ML-r²SCAN+rVV10 predicts that the (21-1) Ag$_{2}$Se$_{3}$Sn$_{2}$ surface (P2$_{1}$/c) has an ionization energy of 4.94 eV. ML-r²SCAN+U predicts that the (101) surface of MgVP4O12 (Pnma) has an ionization energy of 4.89 eV. ML-r2SCAN gives the (11-24) O$_{6}$SbSrV surface (P-31c) an ionization energy of 6.91 eV. ML-r2SCAN predicts that the (001) Be$_{6}$C$_{2}$MgN$_{2}$ surface (P-4m2) has an ionization energy of 2.47 eV. ML-r2SCAN gives the (012) facet of Engel's salt (KMgH$_{9}$C$_{2}$O$_{10}$) an ionization energy of 5.97 eV. ML-r2SCAN gives the (100) Ga$_{8}$Mg$_{3}$N$_{16}$PbSn$_{4}$ surface (I-4m2) an ionization energy of 4.79 eV. ML-r2SCAN gives the (22-1) CsMo$_{2}$O$_{8}$Pr surface (C2/c) (remark: 4f levels left out) an ionization energy of 7.02 eV. ML-r2SCAN predicts that the (001) O$_{4}$Sn$_{2}$Zr surface (I4/mmm) has an ionization energy of 4.96 eV. ML-r²SCAN+U gives the (110) surface of Ba2FeInO5 (Imma) an ionization energy of 4.05 eV. ML-r²SCAN+rVV10 gives the (10-1) surface of Mg2ZrTlIn4AgS11 (P21/c) an ionization energy of 5.54 eV. ML-r²SCAN+rVV10 gives the (010) surface of Rb3InAs2 (Ibam) an ionization energy of 2.10 eV. ML-r2SCAN gives the (21-1) B$_{2}$CuS$_{4}$ surface (P2$_{1}$/c) an ionization energy of 5.68 eV. ML-r2SCAN gives the (110) Cu$_{6}$Ga$_{4}$LaO$_{24}$Rh$_{4}$Y surface (Fd-3) an ionization energy of 5.55 eV. ML-r2SCAN predicts that the (010) FK surface (Cmcm) has an ionization energy of 6.23 eV. ML-r²SCAN+U+rVV10 gives the (001) HfN$_{2}$O$_{7}$ surface (P-1) an ionization energy of 8.65 eV. ML-r2SCAN gives the (103) LiO$_{8}$Pa$_{3}$ surface (I4/mmm) an ionization energy of 6.77 eV. ML-r2SCAN predicts that the (100) KP$_{3}$Zn$_{4}$ surface (P4/mmm) has an ionization energy of 3.86 eV. ML-r²SCAN+rVV10 gives the (010) P$_{2}$PdRb$_{4}$S$_{8}$ surface (P1) an ionization energy of 4.25 eV. ML-r²SCAN+rVV10 gives the (102) surface of K2CdBr2F2 (I4/mmm) an ionization energy of 6.16 eV. ML-r2SCAN gives the (210) BCa$_{2}$FO$_{3}$ surface (Pnma) an ionization energy of 5.45 eV. ML-r2SCAN predicts that the (11-20) AuCa$_{3}$MgO$_{5}$ surface (P3m1) has an ionization energy of 3.76 eV. ML-r2SCAN predicts that the (100) Ge$_{2}$SSe surface (P2$_{1}$/m) has an ionization energy of 5.01 eV. ML-r2SCAN predicts that the (111) Ga$_{2}$MnO$_{8}$W surface (Cmmm) has an ionization energy of 7.28 eV. ML-r2SCAN predicts that the (001) surface of LiNbN2 (I-42d) has an ionization energy of 4.44 eV. ML-r2SCAN predicts that the (11-23) CaO$_{6}$SnY$_{2}$ surface (R3) has an ionization energy of 5.21 eV. ML-r²SCAN+rVV10 predicts that the (001) BiCa$_{4}$LiS$_{3}$ surface (Pmmn) has an ionization energy of 3.47 eV. ML-r2SCAN predicts that the (010) AlCdCuTe$_{3}$ surface (Cc) has an ionization energy of 5.04 eV. ML-r2SCAN predicts that the (010) Be$_{4}$P$_{3}$Rb surface (Cmcm) has an ionization energy of 2.01 eV. ML-r2SCAN predicts that the (001) Ac$_{2}$I$_{9}$Re surface (C2) has an ionization energy of 6.12 eV. ML-r2SCAN gives the (101) As$_{3}$La$_{4}$Mg$_{12}$P$_{9}$ surface (Cm) an ionization energy of 4.28 eV. ML-r2SCAN predicts that the (0 0 1) facet of K₅SmScIO₉ (P1̄, #2) (remark: 4f levels left out) has an ionization energy of 2.88 eV. ML-r²SCAN+rVV10 predicts that the (101) Ba$_{3}$Sb$_{2}$ surface (I-42d) has an ionization energy of 2.97 eV.